Task: estimate the ML-r2SCAN meta-GGA result for LaSF (space group P63/mmc) (remark: without LO-TO splitting).
Answer: ω_max(Γ) 348 cm⁻¹